Crystal, Space group, System, Theory, Remark, Valence band maximum below the vacuum level [eV]
rubidium mercury tin oxide Rb2HgSnO4, No. 121, (110) slab, ML-r²SCAN, -, 4.0
ScSb3O6, P21, (111) surface, ML-r²SCAN+rVV10, -, 5.7
mercury strontium hafnium sulfide HgSr2Hf2S7, No. 36, (010) slab, ML-r²SCAN, -, 5.9
Fr2GaAlSe4, Pmn21, (110) surface, ML-r²SCAN, -, 4.0
silicon nitride, No. 215, (100) slab, ML-r²SCAN, -, 6.2
strontium calcium tin chloride Sr3Ca3Sn2Cl16, No. 42, (101) slab, ML-r²SCAN, -, 6.5
cesium lithium bismuth oxide Cs2LiBiO3, No. 198, (110) slab, ML-r²SCAN, -, 3.9
InYF6, R-3, (11-23) surface, ML-r²SCAN, -, 8.9
lithium holmium oxide LiHoO2, No. 14, (100) slab, ML-r²SCAN, 4f levels left out, 5.3
Bi2(SO4)3, R-3, (0001) surface, ML-r²SCAN, -, 7.7
zinc manganese oxide Zn5Mn4O9, No. 36, (111) slab, ML-r²SCAN+D4, -, 4.5
titanium(IV) sulfide, No. 122, (110) slab, ML-r²SCAN, -, 6.8
sodium tantalum niobium sulfide Na2TaNbS4, No. 187, (10-11) slab, ML-r²SCAN+rVV10, -, 3.6
indium aluminum nitride InAlN2, No. 115, (100) slab, ML-r²SCAN, -, 5.5
BiGa2O3F3, Pbcm, (100) surface, ML-r²SCAN+rVV10, -, 7.2
calcium manganese oxide Ca2Mn2O7, No. 8, (11-3) slab, ML-r²SCAN, -, 5.8
Zn2OS, No. 122, (211) slab, ML-r²SCAN, -, 6.1
magnesium scandium indium sulfide MgScInS4, No. 74, (110) slab, ML-r²SCAN, -, 6.2
MgZn2Te3, Cmc21, (110) surface, ML-r²SCAN+rVV10, -, 5.8
thallium bismuth oxide TlBiO2, No. 166, (0001) slab, ML-r²SCAN+rVV10, -, 4.6
barium strontium niobium oxide Ba2SrNb12O33, No. 182, (11-20) slab, ML-r²SCAN, -, 6.8
CdTe5As4S2, C2/m, (010) surface, ML-r²SCAN, -, 5.1
potassium iodide, No. 63, (010) slab, ML-r²SCAN, -, 5.7
CsNbO(SO4)2, No. 62, (100) slab, ML-r²SCAN, -, 7.6
barium calcium tin selenide BaCaSnSe4, No. 4, (101) slab, ML-r²SCAN+rVV10, -, 5.4
LaCuTe2, R-3m, (10-10) surface, ML-r²SCAN+D4, -, 5.1
lanthanum manganese indium sulfide LaMnInS3, No. 11, (11-1) slab, ML-r²SCAN+rVV10, -, 4.8
potassium lithium molybdenum oxide K3LiMo2O8, No. 164, (10-14) slab, ML-r²SCAN, -, 6.5
sodium niobium molybdenum oxide Na2Nb4Mo2O17, No. 150, (0001) slab, ML-r²SCAN, -, 8.3
K2BrF, R-3m, (10-14) surface, ML-r²SCAN, -, 5.8
Zn2Hg(BO3)2, No. 61, (210) slab, ML-r²SCAN, -, 6.5
SbAsSe2S, P21/c, (001) surface, ML-r²SCAN, -, 5.6